Estimated by a model fitted to DFT

Crystal, Symmetry, Case, Theory, Remark, Result
c-silicon, -, complex of a substitutional As atom and a Cu interstitial (As(Si)–Cu(i)), ML-hybrid DFT (HSE06), -, Eb (positive if bound) for (As(Si)–Cu(i))•• formed from As(Si)• + Cu(i)• -0.42 eV
monoclinic ZrO2, P21/c, F on O's site next to W on Zr's site, ML-predicted hybrid DFT (HSE06), -, Eb (positive if bound) for (F(O)–W(Zr))• formed from F(O)• + W(Zr)× 0.02 eV
α-quartz silica, "P3221, no. 154", "Cu interstitial migration, net charge 0", estimated DFT (r2SCAN), -, migration barrier 0.14 eV
rhombohedral lanthanum aluminate, -, complex of Sc on the Al site and a C interstitial (Sc(Al)–C(i)), ML-hybrid DFT (HSE06), shallow levels aren't counted, charge-state transition level (-/0) referenced to the VBM 3.8 eV
beta-Si3N4, P63/m, C on N's site next to Mg on Si's site, estimated hybrid DFT (HSE06), -, "Eb (positive if bound) for n-type limit, EF = Ec -2.08 eV"
fcc gold, "Fm-3m, no. 225", migration of the Nb(Au)–V(Au) pair, ML-estimated DFT (r2SCAN), -, migration barrier 0.97 eV
alpha-alumina, -, complex of Zn on the Al site and a Li interstitial (Zn(Al)–Li(i)), estimated hybrid DFT (HSE06), shallow levels aren't counted, charge-state transition level (0/+) referenced to the VBM 0.59 eV
wurtzite gallium nitride, "P63mc, no. 186", "Fe interstitial migration, net charge 0", ML-DFT (r2SCAN), -, migration barrier 0.88 eV
bulk 2H-tungsten diselenide, "P63/mmc, no. 194", "Zr interstitial migration, net charge 0", ML-predicted DFT (r2SCAN), -, migration barrier 1.68 eV
monoclinic IGZO (InGaZnO4), "P2/m, no. 10", "complex of W on the Ga site and W on the In site (W(Ga)–W(In)), chemically ordered alloy", surrogate hybrid DFT (HSE06), -, Eb (positive if bound) for (W(Ga)–W(In))•••• formed from W(Ga)•• + W(In)•• -0.87 eV
monoclinic HfO2, P21/c, Al on Hf's site next to interstitial Cu, estimated hybrid DFT (HSE06), -, Eb (positive if bound) for (Al(Hf)–Cu(i))× formed from Al(Hf)′ + Cu(i)• 1.07 eV
cubic gallium phosphide, -, complex of Se on the P site and a Cr interstitial (Se(P)–Cr(i)), surrogate hybrid DFT (HSE06), shallow levels aren't counted, charge-state transition level (+/2+) referenced to the VBM 0.83 eV
zinc-blende boron nitride, "F-43m, no. 216", "Pt interstitial migration, doubly positive", ML-estimated DFT (r2SCAN), -, migration barrier 2.42 eV
zinc-blende InP, F-43m, As on In's site next to Ca on In's site, ML-estimated hybrid DFT (HSE06), shallow levels aren't counted, charge-state transition level (-/0) referenced to the VBM 1.16 eV
CuAu-type In0.5Ga0.5As, -, "complex of Hf on the Ga site and a N interstitial (Hf(Ga)–N(i)), chemically ordered alloy", ML-predicted hybrid DFT (HSE06), -, Eb (positive if bound) for neutral defects 0.98 eV
bixbyite indium oxide, "Ia-3, no. 206", "migration of the Na(In)–V(In) pair, net charge -5", estimated DFT (r2SCAN), -, migration barrier 1.93 eV